Task: estimate the ML-r2SCAN result for the (111) face of PaPdFe₂ [Fmmm].
Answer: surface energy per unit area 1.64 J/m^2

Task: estimate the ML-r2SCAN+rVV10 result for bilayer TiSe (remark: this method failed a lab check).
Answer: work of separation 0.436 J/m^2